Machine-learning estimates, not calculations

We ran ML-predicted r2SCAN+rVV10 on P-3m1 Co2AlSi2(11-20) on P63/mmc Ta2GaC(0001) and found that its work of separation W_sep is 4.69 J/m2. When P-421c Pd4Se(100) on F-43m BeSe(110) is calculated with ML-predicted r2SCAN+rVV10 (remark: this method failed a lab check: work of separation), the work of separation W_sep is 1.47 J/m2. When Ta (110) on a Na₂O (110) (antifluorite structure) substrate is calculated with ML-predicted r2SCAN+rVV10 (remark: this method failed a lab check: a work of adhesion's change between two substrates), the work of separation W_sep is 1.91 J/m2. When monoclinic SrGa₄O₇ (001) with a cubic CoGa (110) overlayer is calculated with ML-predicted r2SCAN+rVV10 (remark: this method failed a lab check: work of separation), the work of separation W_sep is 1.38 J/m2. When orthorhombic BaSiN₂ (010) with a columbite MgNb₂O₆ (100) overlayer is calculated with ML-predicted r2SCAN+rVV10, the work of separation W_sep is 1.31 J/m2. We ran ML-predicted r2SCAN+rVV10 on olivine-type Ca₂GeO₄ (100) with a monoclinic TaSb₂ (001) overlayer (remark: this method failed a lab check: work of separation) and found that its work of separation W_sep is 1.2 J/m2. We ran ML-predicted r2SCAN+rVV10 on ε-Cu₁₅Si₄ (110) with a fcc Pd (110) overlayer and found that its work of separation W_sep is 4.07 J/m2. We ran ML-predicted r2SCAN+rVV10 on rhombohedral GaF₃ (101̄4) with a tetragonal InBi (001) overlayer (remark: this method failed a lab check: work of separation) and found that its work of separation W_sep is 0.53 J/m2.